Surrogate-model predictions

In(101) on MgF2(100) (rutile structure) / ML-predicted r²SCAN+rVV10 (remark: this method failed a lab check: a work of adhesion's change between two substrates) / work of separation: 0.26 J/m²
cubic VN(100) grown on trigonal CuScS2(11-20) / ML-predicted r²SCAN+rVV10 (remark: this method failed a lab check: work of separation) / work of separation: 0.86 J/m²
I4/mmm NbPd3(001) on Fm-3m ThP(100) / ML-predicted r²SCAN+rVV10 / work of separation: 2.66 J/m²
tetragonal Ta2B(001) grown on hexagonal Mg(0001) / ML-predicted r²SCAN+rVV10 / work of separation: 2.51 J/m²